# Neural-network predictions (not simulated directly)

compound, space group, case, method, remark, result
(SnO2)0.53(ZnO)0.34(GeO2)0.13 glass, -, -, ML-r²SCAN, a learned potential made the glass, static dielectric constant 13.8
CsYHf2Se6, P-4, -, ML-r2SCAN0, -, static dielectric constant 12.8
orthorhombic AgZnAlSe3, "C222_1, #20", (011) slab, ML-r2SCAN+rVV10, -, ionization potential 5.96 eV
rhombohedral TeSe2, "R-3m, #166", substitutional antimony on the tellurium site (Sb(Te)), ML-HSE, further charges may be stable, transition level above valence band (0/-1) 0.16 eV